Output of a DFT surrogate for real and hypothetical materials (not simulated directly):

According to ML-RPBE, the (0001) surface of RbNb6Se8 in P-3 has an adsorption energy of C by RPBE of 2.72 eV. According to ML-RPBE, the (001) face of indium phosphate in C2/m has an adsorption energy of N by RPBE of 2.93 eV. According to ML-RPBE, the (010) face of NiSbAs in Pmn2₁ has an adsorption energy of O by RPBE of 1.45 eV. According to ML-RPBE, the (100) surface of V6NiAs in Pm-3 has an adsorption energy of O by RPBE of -2.46 eV. At the ML model of the study of adsorption in HSE06 (starting from r2SCAN's structures) level, the (213̄0) face of tantalum platinum boride (TaPt₂B) in P6₂22 shows an adsorption energy of OH by HSE06 of -1.54 eV. At the ML-RPBE level, the (101) face of La₄Mg₃Ag intermetallic in P4/mmm shows an adsorption energy of C by RPBE of 1.71 eV. According to an ML model of the study of adsorption in HSE06 (starting from r2SCAN's structures), the (103) face of VCr₃Pd₁₂ intermetallic in P4/mmm has an adsorption energy of H by HSE06 of -0.70 eV. At the ML model of the study of adsorption in HSE06 (starting from r2SCAN+rVV10's structures) level, the (001) face of barium ruthenium germanide (BaRuGe) in P4/nmm shows an adsorption energy of S by HSE06 of -1.98 eV. According to ML-r2SCAN, the (101̄2) face of magnesium tin oxide (MgSnO) in P3m1 has an adsorption energy of CH3 by r2SCAN of 0.40 eV. At the ML-RPBE level, the (21-31) surface of LuFe3O6 in R-3 shows an adsorption energy of H by RPBE of -1.06 eV. According to ML-r2SCAN, the (112̄2) face of gallium arsenide in P6₃/mmc has an adsorption energy of OH by r2SCAN of -0.45 eV. At the ML-BEEF-vdW, on RPBE's structures level, the (010) surface of Tl3AsS3 in Cm shows an adsorption energy of H by BEEF-vdW of 0.66 eV.